Estimated by a model fitted to DFT

orthorhombic PdSi(111)/rutile RuO₂(110) interface | ML-r2SCAN+rVV10 | interface separation energy 2.66 J m-2
R-3m PdCoO2(01-15) on Cmcm ZrGe2(010) | ML-r2SCAN+rVV10 | interface separation energy 3.5 J m-2
cubic RbCl(100)/hexagonal ZnO(0001)A interface | ML-r2SCAN+rVV10 | interface separation energy 0.6 J m-2
Pu2C3-type Y₂C₃(100)/trigonal La₂O₂Se(011̄1) interface | ML-r2SCAN+rVV10 (remark: this method failed a lab check: work of separation) | interface separation energy 1 J m-2
CsCl-type YbPd(110)/hexagonal Ru₂B₃(101̄2) interface | ML-r2SCAN+rVV10 | interface separation energy 3.22 J m-2
Rh(001)/PtSi(011) (MnP type) interface | ML-r2SCAN+rVV10 (remark: this method has passed no lab check, and failed one on pairs that react) | work of interfacial separation per unit area 4.25 J m-2
P6/mmm YB2(10-11) on I4/mcm Mo5Si3(100) | ML-r2SCAN+rVV10 | interface separation energy 3.56 J m-2
Fd-3m Bi2Ir2O7(100) on Cmcm ZrSi2(001) | ML-r2SCAN+rVV10 | interface separation energy 2.88 J m-2
fcc Al(100)/orthorhombic BaBr₂(100) interface | ML-r2SCAN+rVV10 (remark: this method failed a lab check: work of separation) | interface separation energy 0.28 J m-2
Mo(110)/TaB(111) (CrB type) interface | ML-r2SCAN+rVV10 (remark: this method has passed no lab check, and failed one on pairs that react) | work of interfacial separation per unit area 5.08 J m-2
orthorhombic Pb₃O₄(110)/hexagonal SrIn₂P₂(0001) interface | ML-r2SCAN+rVV10 | interface separation energy 1.28 J m-2
δ-Ni₂Si(100)/hexagonal ZrB₂(112̄0) interface | ML-r2SCAN+rVV10 | interface separation energy 4.19 J m-2
P63/mmc Ti(0001) on P4/nmm LaOF(100) | ML-r2SCAN+rVV10 (remark: this method failed a lab check: work of separation) | interface separation energy 1.55 J m-2
hexagonal Tm(101̄0)/tetragonal Zr₃Ge(100) interface | ML-r2SCAN+rVV10 | interface separation energy 2.8 J m-2
tetragonal Sn(110)/tetragonal Co₂B(110) interface | ML-r2SCAN+rVV10 | interface separation energy 3.63 J m-2
cubic C(110)/trigonal Li₂CeN₂(0001) interface | ML-r2SCAN+rVV10 | interface separation energy 1.12 J m-2